Calculated results with some random noise added

- 2H-MoS2, nearest-neighbour configuration of O occupying one S site and P occupying one S site: approximate HSE06 association energy for O_S(0) + P_S(-1) + h⁺ → O_S–P_S(0) -0.09 eV
- wurtzite GaN, C replacing a Ga atom next to a F_i interstitial: approximate HSE06 (remark: C_Ga–F_i(+2) can rearrange into a lower defect; C_Ga–F_i can rearrange into a lower defect; F_i can rearrange into a lower defect) energy released by the reaction C_Ga(+1) + F_i(+1) → C_Ga–F_i(+2) 1.17 eV
- monoclinic HfO2, Ti_Hf substitution beside Ca substituting for Hf: approximate HSE06 binding energy (positive if they attract) (Ca_Hf(-2) + Ti_Hf(-1) → Ca_Hf–Ti_Hf(-3)) -0.18 eV
- theta-Al2O3, Mg_Al-Si_Al pair: approximate HSE06 binding energy (positive if they attract) (between neutral defects) 6.45 eV